Machine-learning estimates for materials that may not exist (not first-principles results).

We ran ML-DFT-r2SCAN on Y12In2Ge4Te7As6 (C2) and found that its universal anisotropy factor AU is 0.3. When Tm9Ir5Pt2Rh4W (P4/mmm) is calculated with ML-DFT-r2SCAN, the universal anisotropy factor AU is 0.4. When ZrCuIn2 (#63) is calculated with ML-DFT-r2SCAN, the universal anisotropy factor AU is 0.7. When LaYIn4Cu8Ni8 (#38) is calculated with ML-DFT-r2SCAN, the universal anisotropy factor AU is 0.15. When BrSr2Zn5 (#194) is calculated with ML-DFT-r2SCAN, the universal anisotropy factor AU is 0.27. We ran ML-r2SCAN+rVV10 on As4RhAu3S16 (#6) and found that its universal anisotropy factor AU is 3. When SrCaGeO4 (#2) is calculated with ML-DFT-r2SCAN, the universal anisotropy factor AU is 0.8. We ran ML-DFT-r2SCAN on IrGe4 (#152) and found that its universal anisotropy factor AU is 0.18. We ran ML-DFT-r2SCAN on Hf8Si2PS4N (P-3m1) and found that its universal anisotropy factor AU is 0.7. We ran ML-r2SCAN+U on Sr16Ni15PdO48 (#8) and found that its universal anisotropy factor AU is 1.2. We ran ML-DFT-r2SCAN on Sc3Zr4In (#123) and found that its universal anisotropy factor AU is 0.9. We ran ML-DFT-r2SCAN on Ca5Ag2Al (#140) and found that its universal anisotropy factor AU is 0.6. When Nb3TeBr7 (#156) is calculated with ML-r2SCAN+rVV10, the universal anisotropy factor AU is 1.7. We ran ML-DFT-r2SCAN on Ta6Nb3Se11O3 (P-1) and found that its universal anisotropy factor AU is 0.9. When Ba2Au2CoO2S2 (#139) is calculated with ML-DFT-r2SCAN, the universal anisotropy factor AU is 0.7. We ran ML-r2SCAN+U on Ca3ZnCoO6 (#15) and found that its universal anisotropy factor AU is 0.3. We ran ML-DFT-r2SCAN on Li8PuO6 (#30) and found that its universal anisotropy factor AU is 0.28. We ran ML-DFT-r2SCAN on CrRu3Mg2 (#164) and found that its universal anisotropy factor AU is 0.4. We ran ML-DFT-r2SCAN on CaP2PdO6 (#146) and found that its universal anisotropy factor AU is 2.5. We ran ML-r2SCAN+rVV10 on La5PdS4 (I4/mmm) and found that its universal anisotropy factor AU is 1.5. We ran ML-DFT-r2SCAN on Li4Zn3Fe4SnPd3Rh (#164) and found that its universal anisotropy factor AU is 2.2. We ran ML-DFT-r2SCAN on Ba5NiAg4 (#123) and found that its universal anisotropy factor AU is 0.10. When Sc5ZrAl6 (Immm) is calculated with ML-DFT-r2SCAN, the universal anisotropy factor AU is 7. We ran ML-DFT-r2SCAN on Y6BO2N2 (#12) and found that its universal anisotropy factor AU is 0.09. When NiCo(PO4)2 (P21/m) is calculated with ML-r2SCAN+U, the universal anisotropy factor AU is 0.5. When ordered CaSn0.5Ge0.5 (#38) is calculated with ML-DFT-r2SCAN, the universal anisotropy factor AU is 0.27. When Ca3Rh4Ge4 (#217) is calculated with ML-DFT-r2SCAN, the universal anisotropy factor AU is 0.06. When In3YN4 (#13) is calculated with ML-DFT-r2SCAN, the universal anisotropy factor AU is 0.11. We ran ML-r2SCAN+rVV10 on Ba2Sc2InBiS7 (#156) and found that its universal anisotropy factor AU is 0.6. When YZn5 (#191) is calculated with ML-DFT-r2SCAN, the universal anisotropy factor AU is 0.19. We ran ML-r2SCAN+rVV10 on Y3SbP2 (#71) and found that its universal anisotropy factor AU is 0.6. When Ir7(PO4)6 (#2) is calculated with ML-r2SCAN+U, the universal anisotropy factor AU is 1.0.